Surrogate-model predictions:

According to ML-r²SCAN+U, RhGaCoO4 in P4_122 has an effective mass of electrons of 0.86 m_e.
At the ML-r²SCAN+U+rVV10 level, RhMnRbCl6 in P312 shows an effective mass of electrons of 8.5 m_e.